# Approximate values from a learned model for known or invented materials (not simulated directly)

[ML-r2SCAN shifted to the HSE06 gap] TmAlS2 [Pnma, No. 62]: refractive index along the c axis at 589 nm = 3.4
[ML-r²SCAN] ScMoBe4 [F-43m, No. 216]: elastic modulus (E) = 248 GPa
[ML-r²SCAN] BaCu8Rh2 [C2/m, No. 12]: DOS at E_F = 0.43 per eV per atom
[ML-r²SCAN] Sc2Pt2GaBi [I-42d, No. 122]: maximum thickness-shear electromechanical coupling coefficient k² = 0 %
[ML-r²SCAN] BaIr2PdSi4 [P1, No. 1]: absorptive part of the interband relative permittivity at 3 eV = 13
[ML-r²SCAN] Sc2IrZn16 [R3m, No. 160]: optical absorption per unit volume of a small spherical particle in water between 700 and 1350 nm = 4.6 μm²/μm³
[ML-r²SCAN] Sr2Mg9Hg3S4O26 [Amm2]: total integrated IR intensity = 20998 km/mol
[ML-r2SCAN+rVV10 shifted to the HSE06 gap] RbPH [P1]: absorption coefficient at 589 nm from direct transitions = 0 per μm
[ML-HSE06] RbK3TeS [R-3m, No. 166]: predicted band-gap energy (incl. SOC) = 2.5 eV
[ML-r²SCAN] Fr3Cs2Ge5I3Cl2O30 [P312, No. 149], 300 K: percentage contribution of tunneling to thermal conductivity = 20
[ML-r2SCAN+U] La7Cu4Mo6S21 [P2/c, No. 13]: highest magnetic moment on any atom = 1.3 Bohr magnetons
[ML-r²SCAN] Zr2CuSi [Pmmn, No. 59]: plasmonic quality factor −ε_1/ε_2 at 633 nm = 0.0
[ML-r²SCAN] Cu2BaSnO4 [I-42m, No. 121]: universal anisotropic index = 2.2
[ML-r²SCAN] Rh4Zn3Al [Pmmm, No. 47]: reflectance at 650 nm = 48 %
[ML-r²SCAN] Ba3WRh4 [R-3m]: visible light transmission (VLT) through a 10 nm film = 25 %
[ML-r2SCAN shifted to the HSE06 gap] RbKMg2H6 [P4/mmm, No. 123]: predicted optical absorption onset relative to E_g = 1.22 eV
[ML-r²SCAN] AgTi2Ni3 [Cmmm, No. 65]: lowest of the three principal unscreened plasma energies = 2.9 eV
[ML-r2SCAN+rVV10] Fd-3m LaRh2(110) on P63/mcm Zr5Si3(10-10): work function difference (film minus the substrate) = 0.2 eV
[ML-r²SCAN] NdMgSbO [Pmc2_1, No. 26], 300 K: phonon frequency at which cumulative κ_lat reaches 90% of the total = 203 1/cm
[ML-r2SCAN+rVV10] ScAl3N4(010) (Cm) [wurtzite (11-20)] covered by antimony(0001) (R-3m): interface dipole Δ = 0.6 eV
[ML-r²SCAN] AgTa2S4 [C2/m]: lowest plasma frequency ω_p = 1.2 eV
[ML-PBEsol] SrPd2O2 [P2_1, No. 4]: magnetization M = 0.00 μB/atom
[ML-r2SCAN+rVV10] BaPd(010) (Cmcm) covered by titanium hydride (101) (I4/mmm), coincidence cell 2: work function difference (film minus the substrate) = 2.0 eV
[ML-r²SCAN] As2P2IrRh [P21/c]: CB1–CB2 separation = 0.1 eV
[ML-r²SCAN] CuAlIS [I2_12_12_1, No. 24]: longitudinal piezoelectric d constant maximised over direction = 2 pC/N
[ML-r²SCAN] MgNiRhSi [F-43m, No. 216]: bulk resistivity × electron mean free path = 8 ×10⁻¹⁶ Ω m²
[ML-r2SCAN+U] BiSrO3 [R3, No. 146]: longitudinal wave velocity = 4.5 km s⁻¹
[ML-r²SCAN] S3La2As3 [P63/mcm]: elastic modulus (E) = 66 GPa
[ML-r²SCAN] V5Y [Cmmm, No. 65]: θ_D = 363 K
[ML-r2SCAN+rVV10] NbRuSb(110) (F-43m) covered by palladium(111) (Fm-3m), coincidence cell 2: minimum atom–atom distance between film and substrate = 2.5 Å
[ML-r2SCAN+U] SrMn2P2O9 [Pnma, No. 62]: electron effective mass along c = 2.6 mₑ
[ML-r²SCAN] GeSnTe [P3_2, No. 145]: predicted rate of change of the minimum vertical gap with the natural logarithm of volume = 0.8 eV